- ZnInFeS4 in I-4: ML-r2SCAN meta-GGA electron band mass 6.8 m_0
- Rb2MnP2S6 in P21/c: ML-r²SCAN+rVV10 (remark: without LO-TO splitting) top zone-centre optical mode 614 1/cm